Estimates from a network trained on simulations for known or invented materials (not simulated directly).

ML-r2SCAN+rVV10 with HSE06 band edges gives O_N in LaN [#225] (remark: further charges may be stable) a donor level (+/0) above E_v of 0.8 eV.